ML-DFT (r2SCAN) predicts that Sc6PtSi2Se3 (space group C2/m) has a formation energy from the elements of -1.39 eV per atom.

ML-DFT (r2SCAN) gives YPdAuAl2 (space group P4/nmm) a formation energy from the elements of -0.85 eV per atom.

ML-DFT (r2SCAN) gives VCrPtAl (space group P4/mmm) a formation energy from the elements of -0.55 eV per atom.

ML-DFT (r2SCAN) predicts that CaNb2O4 (space group P212121) has a formation energy from the elements of -2.90 eV per atom.